Estimates, from a fitted model

compound | ML-estimated Poissons ratio
Y0.8Sc0.2C0.94 is 0.25
Gd4Si3 is 0.23
Ti7C3Si4 is 0.21
GaFe2B2 is 0.25
ZrPb2O4 (No. 5) is 0.29
Rb2Sr3V4O14 is 0.30
Ga0.04Ge0.96Te (No. 160) is 0.25